Pr2Se2S in Immm, (001) surface / ML-r²SCAN+rVV10 / surface energy per unit area 0.5 J/m^2